Approximate values from a learned model (not calculations):

ML-HSE06+SOC gives the In0.4375Al0.375Ga0.1875As/Ga0.4375In0.5625As heterojunction (substrate: In0.625Al0.375As(001)) (remark: this method failed a lab check) an electron barrier from the first layer into the second of -0.4 eV.
ML-r²SCAN+rVV10 gives the (0001) surface of ScNbC [P3m1] a surface energy of 1.6 J/m².
ML-HSE06+SOC predicts that the AlP0.5625As0.4375/Cd0.625Zn0.375S heterojunction (substrate: InAs(001)) (remark: this method failed a lab check) has a hole barrier from the first layer into the second of 0.8 eV.
ML-r²SCAN gives Y4B3Ge4(-111) [P-1] a work function of 3.7 eV.
ML-r²SCAN+rVV10 predicts that the ML BiOBr/VSe2 interface has a unrelaxed work of separation of 0.2 J/m².
ML-r²SCAN+rVV10 predicts that InZnKTe3(010) [Cm] (from the bulk band edges) has an ionization potential of 4.8 eV.
ML-r²SCAN gives La2Ta4Co3Ge6Rh [P-3m1] a plasma frequency of 1.9 eV.
ML-r²SCAN predicts that Mg2Ge3O8(110) [C2/m] (from the bulk band edges) has an ionization potential of 8.0 eV.
ML-r²SCAN+rVV10 predicts that melt-quenched amorphous In10Ni25Se65 (remark: a learned potential made the glass) has a formation energy of -0.3 eV/atom.
an ML model of the study of adsorption in HSE06+D4 (starting from r²SCAN's structures) predicts that Rh2Co2Fe(115) [P-4m2] has an adsorption energy of H by HSE06+D4 of -0.8 eV.
ML-r²SCAN+rVV10 predicts that amorphous Hf81Ta19 oxide (remark: a learned potential made the glass) has a Young's modulus of 142 GPa.
ML-r²SCAN gives Er2Li2SiSe2S5(10-1) [P2_1] a surface energy of 0.4 J/m².
ML-r²SCAN predicts that Rb3Ba3V3In2TeSe14 [P-1] has an energy of formation of -1.3 eV per atom.
ML-r²SCAN+rVV10 gives Nb(110) on Ti-ended TiB2(0001) (aluminium diboride structure) (remark: this method failed a lab check) a work of separation of 4.8 J/m².
ML-r²SCAN+rVV10 gives Bi(01-15) on Cu(110), fit 4 (remark: this method failed a lab check) a work of separation of 1.6 J/m².
ML-r²SCAN+rVV10 with HSE06 band edges gives F_S in hafnium disulfide [P-3m1] (at the chemical potential limit most favorable to the defect) (remark: further charges may be stable) a formation energy with Fermi level in mid gap of 0.2 eV.
ML-r²SCAN gives Ti2Sc3Zr3Y8 [C2/m] a plasma frequency of 1.6 eV.
ML-HSE06 predicts that PbSbO(PO4) [P-1] has a predicted band gap of 4.3 eV.
ML-HSE06 predicts that Sr_Ge in HfPbSrGeO6 [F-43m] (remark: further charges may be stable) has a transition level above valence band (0/-1) of 0.6 eV.
an ML model of a dielectric-dependent hybrid+SOC gives the NaSb0.25Nb0.75O3/Ca0.5Ba0.5HfO3 heterojunction (substrate: PbHfO3(001)) (remark: this method failed a lab check) a hole barrier from the first layer into the second of 0.6 eV.
ML-r²SCAN+rVV10 with HSE06 band edges predicts that the ML antimonene/CuZn(110) interface (remark: this method failed a lab check) has an electron barrier of 0.6 eV.
ML-r²SCAN predicts that lithium hexafluoroarsenate [R-3] has a predicted band gap of 6.8 eV.
ML-r²SCAN+U gives ZrSnSr3O6 [C2/c] a shear modulus of 48 GPa.
ML-r²SCAN predicts that VAg5Se4F2 [Amm2] has an electronic permittivity of 11.